orthorhombic CaAuInGa (Cmc2_1) by ML-r2SCAN → plasma frequency 4.46 eV
hexagonal Sc3Cu2In3 (P-62m) by ML-r2SCAN → plasma frequency 3.96 eV
Sr6Zn12Ga3Ag5Pd (P21/m) by ML-r2SCAN → plasma frequency 3.36 eV
tetragonal Mn2Pt8P (P4/mmm) by ML-r2SCAN → plasma frequency 4.50 eV
La3MgTi3Al10Cu (Cmmm) by ML-r2SCAN → plasma frequency 2.31 eV
rhombohedral TaNb6Ge (R-3m) by ML-r2SCAN → plasma frequency 4.01 eV
tetragonal YZrSiCo (P4mm) by ML-r2SCAN → plasma frequency 2.71 eV
hexagonal MgPd6Sb2 (P-62m) by ML-r2SCAN → plasma frequency 4.41 eV
rhombohedral PrY3Zn3Au9 (R3) by ML-r2SCAN+rVV10, from the Fermi surface → mean plasma frequency 3.40 eV
tetragonal Y2Mg3 (I4/mmm) by ML-r2SCAN, from the Fermi surface → mean plasma frequency 3.36 eV
La3GeS2 (P213) by ML-r2SCAN+rVV10 → plasma frequency 2.33 eV
Ta10Nb25Cu2Ru3 (Cm) by ML-r2SCAN → plasma frequency 4.12 eV
K2In3Sn2B4N4 (P-6m2) by ML-r2SCAN → plasma frequency 3.76 eV
tetragonal Y2In4AlSi3 (P-4m2) by ML-r2SCAN → plasma frequency 4.54 eV
B2 YPd by ML-r2SCAN → plasma frequency 6.51 eV
cubic Y6Mg8Nb6InW (I-43m) by ML-r2SCAN → plasma frequency 1.92 eV
cubic HfSn (Pm-3m) by ML-r2SCAN, from the Fermi surface → mean plasma frequency 5.61 eV
orthorhombic TaTi12Sn2Pt (Cmcm) by ML-r2SCAN → plasma frequency 1.83 eV
Y3InC2 (Cmcm) by ML-r2SCAN → plasma frequency 2.95 eV
tetragonal Zr4Co4Ge7 (I4/mmm) by ML-r2SCAN → plasma frequency 2.13 eV
monoclinic Ca2Mg3Zn2Al (Cm) by ML-r2SCAN → plasma frequency 4.28 eV
monoclinic Na2Cu3O6 (C2/m) by ML-r2SCAN → plasma frequency 1.26 eV
tetragonal Sc2Au4InMg3 (P-4m2) by ML-r2SCAN → plasma frequency 4.47 eV
Ba2Mn4BiSi3 (P-4m2) by ML-r2SCAN → plasma frequency 1.90 eV